Estimates, from a fitted model

# ML-estimated band gap [electron volts]
Sm₁₀S₁₄O: 2.61
Na₃Tb₄Er₃O₁₂: 5.01
Li₂TeS₂.₉₈Se₀.₀₂: 1.96
BaScAgS₃: 2.24
Na₂TiS₄: 1.78
Ba₂Bi₁.₁₉Se₅As₀.₈₁: 1.09
Sb2CdS4: 1.79
TlFe₂P₃: 0.23
EuZn₀.₉Cd₀.₁SiS₄: 2.68
Ba₃CdIr₂Br₉: 1.97
I9H56BiC24O4: 2.02
KH₂Br₃O₉: 5.19
Co3P2H6O11 [Pbcn]: 3.95
Rb2ZnGe3Se8: 2.27
Sr₂MnO₂Br₂: 3.65
CsZn₂BBr₂O₃: 5.95